Estimated by a model fitted to DFT

Ca2V2O7(001)/NaHF2(01-12) junction
functional: ML-estimated r²SCAN+rVV10
work per unit area to separate the interface into two free surfaces: 0.65 J/m^2

V2AlC(0001)/NbSe2(0001) junction
functional: ML-estimated r²SCAN+rVV10
work per unit area to separate the interface into two free surfaces: 2.79 J/m^2